Within ML-r2SCAN and r2SCAN+rVV10, KCsTe [Pnma] is found to have an ε(0) of 7.6. Mg0.1875Zn0.8125O/GaN on Mg0.3125Zn0.6875O(10−10) was studied in ML-HSE06 + spin-orbit coupling (remark: this method failed a lab check), where its valence band offset of Mg<sub>0.1875</sub>Zn<sub>0.8125</sub>O with respect to GaN equals -0.15 eV.